compound; symmetry; system; method; result
H3 La2 N3; Pnma; H–La exchange defect, charge: 0; ML-r2SCAN; ΔE for site exchange of a nearby atom pair 3.98 eV
Al1 Cd2 F14 Hg2 Y1; R32; -; ML-r2SCAN; electronic contribution to the dielectric constant from r2SCAN 2.55
Mo(110)/monolayer MoSSe (S side down) junction; -; -; ML-r2SCAN+rVV10; unrelaxed interfacial cleavage energy 1.95 J m-2
C2 In2 Ta1 Ti3(0001); P3m1; -; ML-r2SCAN+rVV10; γ_surf 2.10 J m-2